According to ML-r2SCAN, Y3Ga on amorphous HfO2 with 7 O/nm² between them (remark: a learned potential made the glass) has a work of adhesion W_ad for rigid separation of 3.6 J/m².
According to ML-r2SCAN0, Na3Ti2NbAs2O4 (space group P21/m) has an electronic dielectric constant of 8.
According to ML-r2SCAN+rVV10, amorphous In55Ga36Hf9 oxide (remark: a learned potential made the glass) has a mass density (ρ) of 6.6 g cm⁻³.
At the ML-r2SCAN with HSE06 band edges level, NbIr on AlN(000-1) (remark: this method failed a lab check) shows a Schottky barrier height for electrons of 2.2 eV.
According to ML-r2SCAN with HSE06 band edges, a Co-on-Ge substitution (Co_Ge) in Ca2Ge3O8 (space group C2/m, No. 12) (under the most favorable growth conditions for the defect) (remark: further charges may be stable) has a defect formation energy at mid-gap of 0.5 eV.
At the ML-r2SCAN level, TiPt2Fe (space group C2/c, No. 15) shows a bulk modulus B of 215 GPa.
At the ML-r2SCAN level, LiPb2 (space group P-3m1) shows a formation energy from the elements of -0.1 eV/atom.
At the ML-r2SCAN level, YAu on ZnO(10-10) shows an interface energy of -3.7 J/m².
At the ML-r2SCAN level, a neutral Co monovacancy (V_Co) in K2Co2ThS4 (space group C2/m, No. 12) (Co-rich) shows an E_f of 0.3 eV.
At the ML-r2SCAN level, Mg7ZnSn12Pd2Au14 (space group P1) shows a bulk modulus B of 86 GPa.
According to ML-r2SCAN with HSE06 band edges, TaAl3 on Ga2AsSb(001) (remark: this method failed a lab check) has a Schottky barrier height for electrons of 0.0 eV.
At the ML-r2SCAN+rVV10 level, amorphous B45N44Mo11 at 2.540 g/cm³ (remark: a learned potential made the glass) shows a ΔE_form of -0.8 eV/atom.
According to ML-r2SCAN+U, the (021) surface of AlF3 (aluminium fluoride) (space group Pcca, No. 54) has an E_surf of 1.0 J/m².
According to ML-r2SCAN, amorphous As66Ta34 oxynitride with 6% N (remark: a learned potential made the glass) has an energy of formation per atom of -2.2 eV/atom.
According to ML-r2SCAN+rVV10, 2L-CsF(Li2O)2 (remark: this method failed a lab check) has an ideal work of separation of 0.37 J/m².
According to ML-PBEsol, ThBeNbPt4 (space group P-6m2, No. 187) has a bulk modulus B of 205 GPa.
According to ML-r2SCAN, amorphous Al2O3–La2O3–MgO–SiO2 (58.6 mol% Al2O3, 13.8 mol% La2O3, 17.2 mol% MgO, 10.3 mol% SiO2) (remark: a learned potential made the glass) has an estimated electronic gap counting tail states of 4.1 eV.
According to ML-r2SCAN with HSE06 band edges, PdSn3 on diamond(110) (remark: this method failed a lab check) has a Schottky barrier height for electrons of 4.2 eV.
According to ML-r2SCAN, Cu2As2O7 (space group Fdd2) has an estimated energy gap of 1.5 eV.
At the ML-r2SCAN level, the (10-11) surface of CaY2Si2 (space group P-3m1) shows an E_surf of 0.9 J/m².
At the ML-r2SCAN+rVV10 level, the (10-17) surface of Bi2Ge3Se6 (space group R-3m) shows an E_surf of 0.4 J/m².
At the ML-r2SCAN level, Ta3Ru8Al (space group P3m1, No. 156) shows a bulk modulus B of 272 GPa.
At the ML-r2SCAN+U level, PbCoHBP2O9 (space group P-1, No. 2) shows a formation energy from the elements of -2.2 eV/atom.
According to ML-r2SCAN, the interchange of one Mn atom and one Sr atom in Sr2MnO4 (space group I41/acd, No. 142) (charge: 0) has a close anti-site pair energy of 6.6 eV.